- CaFeZn2 (#225): ML-r2SCAN mean sound speed 2.54 km/s
- Sr3Ga2N4 (Pnna): ML-r2SCAN mean sound speed 3.31 km/s
- Fr2MnF6 (#225): ML-r2SCAN+U mean sound speed 1.32 km/s
- ScAu4Rh2Al (#166): ML-r2SCAN mean sound speed 1.71 km/s
- SrAu2BO4 (#121): ML-r2SCAN mean sound speed 2.36 km/s
- LiPdCu (#72): ML-r2SCAN mean sound speed 2.56 km/s
- ZrNi5As2 (P-6m2): ML-r2SCAN mean sound speed 3.02 km/s
- Rb2As2P4S11 (P-1): ML-r2SCAN+rVV10 mean sound speed 1.89 km/s
- Zr2RhZn (#40): ML-r2SCAN mean sound speed 2.50 km/s
- HfInGa4Ag8 (P-3m1): ML-r2SCAN mean sound speed 1.66 km/s
- La2Sn2BiSbTe2 (#12): ML-r2SCAN+rVV10 mean sound speed 2.18 km/s
- Hf2Sc6NbV3 (#123): ML-r2SCAN mean sound speed 2.80 km/s
- InAlTeO6 (#163): ML-r2SCAN mean sound speed 4.42 km/s
- CsBaPO4 (P2/m): ML-r2SCAN mean sound speed 2.32 km/s
- BaMg5Au3 (Cmcm): ML-r2SCAN mean sound speed 1.91 km/s
- Fe9Co3Te4Se12 (#15): ML-r2SCAN+rVV10 mean sound speed 1.98 km/s